Neural-network predictions for known or invented materials (not simulated directly):

According to ML-DFT-r2SCAN, monoclinic Cu3 Pd2 [C2/m, no. 12] has a compression modulus of 170 GPa.

At the ML-DFT-r2SCAN level, SrLaGe3 [I-42d] shows a compression modulus of 54 GPa.

At the ML-r2SCAN+rVV10 level, C15H17NaHf2O2Nb [P-1] shows a compression modulus of 14.9 GPa.

According to ML-DFT-r2SCAN, Sr2InSbO6 [I-43m] has a compression modulus of 147 GPa.